Surrogate-model predictions

{"formula": "Ag2BaGeS4(100) deposited on PrNbO4(22-1)", "xc": "estimated r2SCAN+rVV10", "work of separation (WoS) [J/m2]": 0.91}
{"formula": "Cu2GeTe3(101) deposited on Ir4Si5(100)", "xc": "estimated r2SCAN+rVV10", "work of separation (WoS) [J/m2]": 1.66}
{"formula": "CaWO4(001) (scheelite structure)/CuZn(110) interface", "xc": "estimated r2SCAN+rVV10", "remark": "this method failed a lab check: a work of adhesion's change between two substrates", "interfacial cleavage energy [J/m2]": 0.44}
{"formula": "V(110) deposited on AgAlTe2(110)", "xc": "estimated r2SCAN+rVV10", "remark": "this method failed a lab check: work of separation", "work of separation (WoS) [J/m2]": 2.15}
{"formula": "KF(100) deposited on GdTaO4(001)", "xc": "estimated r2SCAN+rVV10", "work of separation (WoS) [J/m2]": 0.94}
{"formula": "Pm-3m TlBr(110) on P42/mnm Bi2MgO6(110)", "xc": "estimated r2SCAN+rVV10", "work of separation (WoS) [J/m2]": 0.78}
{"formula": "Ni3S2(10-11) deposited on NbP(001)", "xc": "estimated r2SCAN+rVV10", "work of separation (WoS) [J/m2]": 3.23}
{"formula": "As(0001) deposited on Se(10-10)", "xc": "estimated r2SCAN+rVV10", "remark": "this method failed a lab check: work of separation", "work of separation (WoS) [J/m2]": 0.31}
{"formula": "P63/mmc TlInS2(0001) on F-43m BAs(111)A", "xc": "estimated r2SCAN+rVV10", "work of separation (WoS) [J/m2]": 0.32}
{"formula": "Ir(111) on Ta-ended TaN(10−12) (tungsten carbide structure)", "xc": "estimated r2SCAN+rVV10", "remark": "this method has passed no lab check, and failed one on pairs that react", "interfacial cleavage energy [J/m2]": 5.48}
{"formula": "NdMg2(111) deposited on MoGe2(001)", "xc": "estimated r2SCAN+rVV10", "work of separation (WoS) [J/m2]": 2.81}
{"formula": "GeS(100) deposited on CaMg2N2(10-11)", "xc": "estimated r2SCAN+rVV10", "work of separation (WoS) [J/m2]": 0.9}
{"formula": "Co2Si(001) deposited on Hf(10-11)", "xc": "estimated r2SCAN+rVV10", "work of separation (WoS) [J/m2]": 4.54}
{"formula": "Fm-3m Th(111) on P63/mmc K3Bi(0001)", "xc": "estimated r2SCAN+rVV10", "remark": "this method failed a lab check: work of separation", "work of separation (WoS) [J/m2]": 0.69}
{"formula": "SrMg(100) deposited on InSb(100)", "xc": "estimated r2SCAN+rVV10", "remark": "this method failed a lab check: work of separation", "work of separation (WoS) [J/m2]": 1.83}
{"formula": "Ir3Si4(100) deposited on VH2(111)", "xc": "estimated r2SCAN+rVV10", "work of separation (WoS) [J/m2]": 2.16}
{"formula": "Fm-3m YH2(111) on Pm-3m TmIn3(110)", "xc": "estimated r2SCAN+rVV10", "work of separation (WoS) [J/m2]": 1.48}
{"formula": "Li(100) deposited on Co2MnAl(100)", "xc": "estimated r2SCAN+rVV10", "work of separation (WoS) [J/m2]": 2.36}
{"formula": "P4/mbm Ta3B2(110) on P6/mmm YCu5(0001)", "xc": "estimated r2SCAN+rVV10", "work of separation (WoS) [J/m2]": 3.96}
{"formula": "C(111) (diamond structure)/Ba(110) interface", "xc": "estimated r2SCAN+rVV10", "remark": "this method failed its lab check", "interfacial cleavage energy [J/m2]": 1.22}
{"formula": "B-terminated AlB2(0001) (aluminium diboride structure)/La(111) interface", "xc": "estimated r2SCAN+rVV10", "remark": "this method has passed no lab check, and failed one on pairs that react", "interfacial cleavage energy [J/m2]": 3.74}
{"formula": "ZnCl2(100) deposited on BaF2(110)", "xc": "estimated r2SCAN+rVV10", "work of separation (WoS) [J/m2]": 0.67}
{"formula": "BaTe2(101) deposited on TbN(100)", "xc": "estimated r2SCAN+rVV10", "work of separation (WoS) [J/m2]": 0.72}
{"formula": "Ta5Si3(110) deposited on Cu3Sn(100)", "xc": "estimated r2SCAN+rVV10", "work of separation (WoS) [J/m2]": 3.42}
{"formula": "Fd-3m YPt2(100) on P63/mcm Zr5Si3(10-10)", "xc": "estimated r2SCAN+rVV10", "work of separation (WoS) [J/m2]": 3.41}
{"formula": "Gd2BiO2(101) deposited on SrZnF4(112)", "xc": "estimated r2SCAN+rVV10", "remark": "this method failed a lab check: work of separation", "work of separation (WoS) [J/m2]": 1.01}
{"formula": "Gd3BiO3(100) deposited on AlAs(110)", "xc": "estimated r2SCAN+rVV10", "work of separation (WoS) [J/m2]": 1.44}
{"formula": "SiC(110) (F-43m) deposited on CaSe(100)", "xc": "estimated r2SCAN+rVV10", "work of separation (WoS) [J/m2]": 0.63}
{"formula": "PtSe2(0001) deposited on Cs2PbCl6(111)", "xc": "estimated r2SCAN+rVV10", "remark": "this method failed a lab check: work of separation", "work of separation (WoS) [J/m2]": 0.3}
{"formula": "ZrS(001) deposited on RuAl(100)", "xc": "estimated r2SCAN+rVV10", "work of separation (WoS) [J/m2]": 3.18}
{"formula": "SnO2-terminated BaSnO3(001) (cubic perovskite structure)/Rh(001) interface", "xc": "estimated r2SCAN+rVV10", "remark": "this method failed a lab check: a work of adhesion's change between two substrates", "interfacial cleavage energy [J/m2]": 2.28}
{"formula": "HfTe3(001) deposited on Ba2Bi2O5(011)", "xc": "estimated r2SCAN+rVV10", "remark": "this method failed a lab check: work of separation", "work of separation (WoS) [J/m2]": 0.4}